Estimated by a model fitted to DFT

We ran ML-r2SCAN+rVV10 on tetragonal Pt2Si(100) deposited on rhombohedral Ca2AsI(10-14) (remark: this method failed a lab check: work of separation) and found that its W_sep is 1.3 J/m2.

When orthorhombic NiSi(011) deposited on face-centered cubic Au(110) is calculated with ML-r2SCAN+rVV10, the W_sep is 2.6 J/m2.